Estimates, from a fitted model

ML-estimated volume per atom [Å³]
CsTbGeS4 | 27
Cs2PtC4Br2O4 | 24
CeFe2O5 | 12.1
Rb3AlCd3P4 | 27
Yb2ZnSe4 | 26
KSn2As2 | 28
Ba2.14Sr0.86MgNb2O9 | 13.6
Sn0.25Ge0.75Se | 24
CsTi2GeH3O8 | 12.6
Sr6Ga3Si3Ge3N7 | 17.8
H4RhSi5PN2O2 | 13.6
Pd1.5O0.5Cu | 12.8
Ba2TeS2O6 | 17.7
KGa2C2S2O | 19.9
Ba4Ti0.9Pt2.1O10 | 14.9
YH12Ru2C6O12F6 | 11.7
Na3P2H3O12 | 11.6
HfScAgS4 | 22
Pt3SbF9(H2O) | 13.6
Rb2NbTlSe4 | 34
K2O2Sr | 19.9
HoInSi | 22
SrHf0.37Ti0.63O3 | 12.6
RbGe2Ni3N9 | 14.5